W (110)/VSi-terminated V3Si (001) interface / ML-r2SCAN+rVV10 (remark: this method failed a lab check) / interface separation energy: 5.22 J/m2